Values estimated by a neural network for real and hypothetical materials:

Within ML-hybrid DFT (HSE06), orthorhombic Sn3Ir4Pb9O8 (No. 61) is found to have an estimated band gap in the presence of spin-orbit coupling of 0.68 eV.
Within ML-r2SCAN+rVV10, orthorhombic Ga2YUTe4 (No. 41) is found to have an estimated band gap in the presence of spin-orbit coupling of 0.01 eV.
Within ML-DFT (r2SCAN), tetragonal CuAu5Sc4 (No. 123) is found to have an estimated band gap in the presence of spin-orbit coupling of 0.00 eV.
cubic HfNi4Cu (No. 216) was studied in ML-DFT (r2SCAN), where its estimated band gap in the presence of spin-orbit coupling equals 0.00 eV.
Within ML-DFT (r2SCAN), ZrCoPdAl (P-1) is found to have an estimated band gap in the presence of spin-orbit coupling of 0.01 eV.
cubic Cu3SbAsAu3Se8 (No. 215) was studied in ML-DFT (r2SCAN), where its estimated band gap in the presence of spin-orbit coupling equals 0.00 eV.
tetragonal ordered In0.25Al0.75Ni (No. 123) was studied in ML-DFT (r2SCAN), where its estimated band gap in the presence of spin-orbit coupling equals 0.00 eV.
Within ML-DFT (r2SCAN), rhombohedral Ga2Fe9Ag8 (No. 166) is found to have an estimated band gap in the presence of spin-orbit coupling of 0.00 eV.
trigonal Dy2Lu2C3 (No. 147) was studied in ML-r2SCANh (remark: 4f levels left out), where its estimated band gap in the presence of spin-orbit coupling equals 0.65 eV.
rhombohedral As2O2Bi2Hf (No. 166) was studied in ML-r2SCAN+rVV10, where its estimated band gap in the presence of spin-orbit coupling equals 0.02 eV.
Within ML-DFT (r2SCAN), monoclinic Mg5Ta6Ti6Mn4Cr4 (No. 6) is found to have an estimated band gap in the presence of spin-orbit coupling of 0.00 eV.
Within ML-DFT (r2SCAN), hexagonal Sr5Cu2Ge10Ir5Rh3 (No. 187) is found to have an estimated band gap in the presence of spin-orbit coupling of 0.00 eV.
Within ML-hybrid DFT (HSE06), orthorhombic KGaCl4 (No. 62) is found to have an estimated band gap in the presence of spin-orbit coupling of 6.11 eV.
Within ML-hybrid DFT (HSE06), monoclinic Tl3B2O5(OH)5 (No. 6) is found to have an estimated band gap in the presence of spin-orbit coupling of 2.35 eV.
W6MgSb (P-6m2) was studied in ML-DFT (r2SCAN), where its estimated band gap in the presence of spin-orbit coupling equals 0.00 eV.
Within ML-DFT (r2SCAN), hexagonal TaIrZn (No. 189) is found to have an estimated band gap in the presence of spin-orbit coupling of 0.00 eV.
KGaGeSe4 (P21) was studied in ML-hybrid DFT (HSE06), where its estimated band gap in the presence of spin-orbit coupling equals 2.70 eV.
Within ML-hybrid DFT (HSE06), monoclinic Fr6CsAm2CuF20 (No. 9) is found to have an estimated band gap in the presence of spin-orbit coupling of 2.37 eV.
Within ML-r2SCAN+U, monoclinic K3Ba2NpS6 (No. 12) is found to have an estimated band gap in the presence of spin-orbit coupling of 0.90 eV.
Within ML-hybrid DFT (HSE06), trigonal InTiTaO6 (No. 163) is found to have an estimated band gap in the presence of spin-orbit coupling of 4.33 eV.
Within ML-hybrid DFT (HSE06), hexagonal CsRbSc2S4 (No. 187) is found to have an estimated band gap in the presence of spin-orbit coupling of 2.63 eV.
Ca2Mg7Bi16O49 (C2) was studied in ML-hybrid DFT (HSE06), where its estimated band gap in the presence of spin-orbit coupling equals 1.82 eV.
Within ML-DFT (r2SCAN), hexagonal ErTa7O19 (No. 182) (remark: 4f levels left out) is found to have an estimated band gap in the presence of spin-orbit coupling of 3.79 eV.
Li4PdRuO6 (C2) was studied in ML-DFT (r2SCAN), where its estimated band gap in the presence of spin-orbit coupling equals 0.41 eV.
Within ML-DFT (r2SCAN), ScZr2NiIr2Ga3 (Amm2) is found to have an estimated band gap in the presence of spin-orbit coupling of 0.00 eV.
Within ML-hybrid DFT (HSE06), CaZrTeO6 (P312) is found to have an estimated band gap in the presence of spin-orbit coupling of 4.61 eV.
orthorhombic NdAgSn2O6 (No. 26) was studied in ML-hybrid DFT (HSE06) (remark: 4f levels left out), where its estimated band gap in the presence of spin-orbit coupling equals 2.68 eV.
Within ML-r2SCAN+rVV10, ThZn (Fm-3m) is found to have an estimated band gap in the presence of spin-orbit coupling of 0.00 eV.
Within ML-DFT (r2SCAN), orthorhombic Ca2PdAu (No. 38) is found to have an estimated band gap in the presence of spin-orbit coupling of 0.00 eV.
Within ML-r2SCAN+rVV10, trigonal Au2GaB2 (No. 164) is found to have an estimated band gap in the presence of spin-orbit coupling of 0.00 eV.
Within ML-DFT (r2SCAN), tetragonal IrHf2Sn2 (No. 127) is found to have an estimated band gap in the presence of spin-orbit coupling of 0.00 eV.
Within ML-r2SCAN+rVV10, monoclinic BaAgSn4GeTe9 (No. 15) is found to have an estimated band gap in the presence of spin-orbit coupling of 0.00 eV.